Estimated by a model fitted to DFT

| Formula | Case | Functional | Binding energy (positive if they attract) (Al_i(+3) + Li_i(+1) → Al_i–Li_i(+4)) [eV] |
|---|---|---|---|
| α-Al2O3 | complex of an extra, interstitial Al atom and an extra, interstitial Li atom | estimated HSE06 | -0.95 |